Within ML-r2SCAN+rVV10, bilayer BaSb2O4 (remark: this method failed a lab check) is found to have a work of adhesion (W$_{ad}$) of 0.316 J/m2.
Within ML-r2SCAN+rVV10, the InSiS$_3$ bilayer (remark: this method failed a lab check) is found to have a work of adhesion (W$_{ad}$) of 0.242 J/m2.